Estimates, from a fitted model

Just to confirm, the room-temperature ML-estimated Debye temperature of CrBi3Rh is 113 K.